These notes report only estimates from a machine-learned model of what the named methods would give, not calculations or measurements. Some random noise has been added.

Q: What is the estimated r2SCAN+rVV10 interfacial work of separation for the Co(0001)/MgWO$_4$(010) interface after the addition of 5.8e14 atoms/cm² of sulfur (remark: this method failed a lab check: a work of adhesion's change between two substrates)? A: 0.4 J/m^2.
The value we adopt for the estimated HSE06 total association energy (energy released when the vacancy and all dopants come together, all species neutral) of the dopant-decorated vacancy Bi2V in Ge is about 3.0 eV.
For a substitutional yttrium atom paired with an interstitial platinum atom in silicon-I, estimated HSE06 gives the association energy (positive if bound) for neutral pair from neutral constituents as about 2.38 eV.
In the estimated r2SCAN description of the sulfur-on-Ge substitution at the interface of La (fcc) on Ge(111) (remark: an idealized interface), the dopant segregation energy (best interface site relative to the semiconductor interior, negative if the interface is preferred) is -7.32 eV.
In the estimated HSE06 description of the S vacancy complexed with a Ba substitutional on Mo in molybdenite (molybdenum disulphide) (No. 194), the binding energy of the complex (positive if bound) for neutral defects is about 3.8 eV.
The short answer is that the estimated r2SCAN bulk-to-interface transfer energy (dopant energy at the best interface site minus that in the semiconductor) for the Mg_Si substitutional defect at the plane of contact between EuSi$_2$ and Si(100) (remark: an idealized interface) is -3.39 eV.
We consider the vacancy-centred Se3V cluster in diamond-cubic germanium after capturing a single zinc interstitial, for which the estimated HSE06 interstitial detachment energy (cost of moving the added interstitial far from the cluster, all species neutral) is about 2.39 eV.
For a system consisting of NiAl(110) bonded to ZrSi(111) with 7.0e14 fluorine atoms per square centimetre in between (remark: this method has passed no lab check, and failed one on pairs that react), the estimated r2SCAN+rVV10 interfacial work of separation (both surfaces relaxed, impurity retained by the one that binds it more strongly) is 1.18 J/m^2.
When a monovacancy with one In and two As substituted in its first shell in diamond cubic Si (#227) (remark: all defects neutral) is treated with estimated HSE06, the cumulative binding energy is 5.2 eV.
The short answer is that the estimated r2SCAN relaxed work of separation (cost per unit area of detaching the film, with the impurity on the more favourable face) for the Sn(100)/V-ended V$_2$AlC(0001) junction incorporating an amount of boron equivalent to 2/3 ML (remark: not checked against measurements) is 2.5 J/m^2.
The estimated HSE06 value of the binding energy E_b (energy cost of separating the pair) for neutral defects for a complex of a Ru-on-Ge substitution and a Cd-on-Ge substitution in zinc-blende SiGe (F-43m, no. 216, ordered alloy structure) is about 0.8 eV.
As for C on O's site next to interstitial Zn in β-Ga2O3 (C2/m), the E_bind (neutral pair from neutral constituents, isolated defects minus complex) with estimated HSE06 comes out at about 2.5 eV.
The table lists the estimated HSE06 binding energy (positive if they attract) (between neutral defects) for a Cr_i-Sc_i pair in bixbyite In2O3 as about 0.08 eV.
We consider an overlayer of Mo(110) on rutile-structured SiO$_2$(100) with 12.0 fluorine atoms per square nanometre at the buried interface (remark: not checked against measurements), for which the estimated r2SCAN relaxed work of separation (cost per unit area of detaching the film, with the impurity on the more favourable face) is 0.2 J/m^2.
